formula; functional; remark; predicted Tauc gap [eV]
Si0.46B0.29Ti0.25O1.855 glass; ML-r²SCAN with HSE06's shift; "a learned potential made the glass; this method failed a lab check"; 4.83
Al0.76Ge0.24O1.62 glass; ML-r²SCAN with HSE06's shift; "a learned potential made the glass; this method failed a lab check"; 4.76
amorphous Ge43Sb6Se33Te18; ML-r²SCAN with HSE06's shift; "a learned potential made the glass; this method failed a lab check"; 0.63
Bi0.29Si0.47Sb0.24 glass; ML-r²SCAN with HSE06's shift; "a learned potential made the glass; this method failed a lab check"; 0.57
Al0.73Ta0.17Hf0.1O1.72 glass; ML-r²SCAN with HSE06's shift; "a learned potential made the glass; this method failed a lab check"; 5.12
Ge0.17Si0.06Se0.77 glass; ML-r²SCAN with HSE06's shift; "a learned potential made the glass; this method failed a lab check"; 1.74
Zr0.42Sr0.37Lu0.21O1.525 glass; ML-r²SCAN with HSE06's shift; "a learned potential made the glass; this method failed a lab check"; 5.18
amorphous As36Ag7W57; ML-r²SCAN with HSE06's shift; "a learned potential made the glass; this method failed a lab check"; 2.29